Hf<sub>4</sub>Mn<sub>2</sub>Al<sub>2</sub>VS<sub>5</sub> (No. 12) | ML-DFT-r2SCAN | imaginary dielectric function ε<sub>2</sub> (interband only) at 2 eV: 17.5
LaAlSi (No. 119) | ML-DFT-r2SCAN | imaginary dielectric function ε<sub>2</sub> (interband only) at 2 eV: 16.6
SrAu<sub>2</sub>InSi (No. 129) | ML-DFT-r2SCAN | imaginary dielectric function ε<sub>2</sub> (interband only) at 2 eV: 15.3
La<sub>4</sub>Al<sub>8</sub>Hg<sub>4</sub>Rh (No. 229) | ML-DFT-r2SCAN | imaginary dielectric function ε<sub>2</sub> (interband only) at 2 eV: 24.8
La<sub>3</sub>RhPd<sub>2</sub>Ag<sub>2</sub>Cu (No. 38) | ML-DFT-r2SCAN | imaginary dielectric function ε<sub>2</sub> (interband only) at 2 eV: 15.6
YGe<sub>4</sub>Al<sub>6</sub> (No. 187) | ML-DFT-r2SCAN | imaginary dielectric function ε<sub>2</sub> (interband only) at 2 eV: 32.1
Hf<sub>2</sub>Pd<sub>3</sub>Zn<sub>2</sub> (No. 12) | ML-DFT-r2SCAN | imaginary dielectric function ε<sub>2</sub> (interband only) at 2 eV: 17.1
MoIr (No. 187) | ML-DFT-r2SCAN | imaginary dielectric function ε<sub>2</sub> (interband only) at 2 eV: 30.9
Sc<sub>4</sub>TlS<sub>2</sub> (No. 63) | ML-DFT-r2SCAN | imaginary dielectric function ε<sub>2</sub> (interband only) at 2 eV: 14.2
CaMg<sub>2</sub>AgIn<sub>4</sub> (No. 166) | ML-DFT-r2SCAN | imaginary dielectric function ε<sub>2</sub> (interband only) at 2 eV: 18.0
Cr<sub>3</sub>PdN (No. 221) | ML-DFT-r2SCAN | imaginary dielectric function ε<sub>2</sub> (interband only) at 2 eV: 18.8
Ba<sub>3</sub>Pd<sub>4</sub>As<sub>4</sub> (No. 71) | ML-DFT-r2SCAN | imaginary dielectric function ε<sub>2</sub> (interband only) at 2 eV: 8.3